ordered Ba0.75Ca0.25O (space group Pm-3m)
functional: ML-r2SCAN
band-gap shift per unit pressure: -33 meV/GPa

ordered Cs0.4Rb0.6HS (space group I4/m)
functional: ML-r2SCAN
band-gap shift per unit pressure: 91 meV/GPa

K2MoBr2O9 (space group Pbam)
functional: ML-r2SCAN
band-gap shift per unit pressure: -43 meV/GPa

ZnAl2TeO3 (space group P2/m)
functional: ML-r2SCAN+rVV10
band-gap shift per unit pressure: 24 meV/GPa

Mg2FeAl3O8 (space group Imm2)
functional: ML-r2SCAN+U
band-gap shift per unit pressure: -1 meV/GPa

AuCrP2O8 (space group C2/m)
functional: ML-r2SCAN
band-gap shift per unit pressure: 9 meV/GPa

Li2SrS2 (space group Pnma)
functional: ML-r2SCAN
band-gap shift per unit pressure: -32 meV/GPa

LiCa2H7N4 (space group P21/c)
functional: ML-r2SCAN
band-gap shift per unit pressure: 110 meV/GPa